Surrogate-model predictions

monoclinic HfO2, nearest-neighbor pair of a N_i interstitial and an As_O substitution by ML-predicted HSE06 (remark: shallow levels aren't counted) -> position of the +8/+7 level above the VBM 0.3 eV
4H-SiC, As on C's site next to Si on C's site by ML-HSE06 -> fixed-charge binding energy for As_C(+1) + Si_C(0) → As_C–Si_C(+1) -0.07 eV